{"compound": "NiO5Zr2", "space_group": "Pnma", "method": "ML-r2SCAN+U", "E_form [eV atom⁻¹]": -3.09}